Estimated by a model fitted to DFT

The P–Y complex (P$_\text{O}$–Y$_\text{Hf}$) in ferroelectric orthorhombic HfO$_2$ was studied in ML-estimated HSE06 (remark: shallow levels aren't counted), where its (+4/+2) transition level above the valence band equals 2.19 eV.
Within surrogate HSE06, the Cl–Cu complex (Cl$_\text{C}$–Cu$_\text{i}$) in 4H-SiC (remark: shallow levels aren't counted) is found to have a (+1/0) donor level above the valence band of 2.48 eV.
The Fe–Hf complex (Fe$_\text{Ga}$–Hf$_\text{Ga}$) in monoclinic Ga$_2$O$_3$ was studied in surrogate HSE06 (remark: shallow levels aren't counted), where its (+1/0) donor level above the valence band equals 3.24 eV.
The P–C complex (P$_\text{Ge}$–C$_\text{i}$) in Ge was studied in ML-predicted HSE06 (remark: shallow levels aren't counted), where its (0/−1) acceptor level above the valence band equals 0.63 eV.
The F–S complex (F$_\text{O}$–S$_\text{O}$) in α-Al$_2$O$_3$ [R$\bar{3}$c] was studied in estimated HSE06 (remark: shallow levels aren't counted), where its (+5/+3) transition level above the valence band equals 0.21 eV.
The Cl–N complex (Cl$_\text{O}$–N$_\text{i}$) in sinoite (Si$_2$N$_2$O) was studied in surrogate HSE06 (remark: shallow levels aren't counted), where its (+2/+1) double donor level above the valence band equals 0.1 eV.
The Se–Y complex (Se$_\text{O}$–Y$_\text{Hf}$) in zircon-type HfSiO$_4$ was studied in ML-estimated HSE06 (remark: shallow levels aren't counted), where its (+2/+1) double donor level above the valence band equals 0.91 eV.
The La–vacancy complex (La$_\text{Mg}$–V$_\text{Mg}$) in MgO was studied in surrogate HSE06 (remark: shallow levels aren't counted), where its (+1/0) donor level above the valence band equals 0.51 eV.
Ti on Al's site next to interstitial Fe in wurtzite AlN [P63mc] was studied in ML-predicted HSE06 (remark: shallow levels aren't counted), where its (+2/+1) double donor level above the valence band equals 2.43 eV.